Si10Te18Se72 glass (at.%) by ML-r2SCAN with HSE06's shift (remark: a learned potential made the glass; this method failed a lab check) => estimated Eg (Tauc) 1.1 eV
Ba3EuTaSe2F21 (No. 2) by ML-HSE06 => high-frequency relative permittivity 2.4